{"formula": "RaPdBiSb", "sg": "Cmcm", "xc": "ML-r²SCAN+rVV10", "real relative permittivity (n² − k²) at 633 nm": -1.7}
{"formula": "SnBe4Ge3P8", "sg": "P-4m2", "xc": "ML-r2SCAN", "bandgap calculated with spin–orbit coupling (SOC) [eV]": 0.73}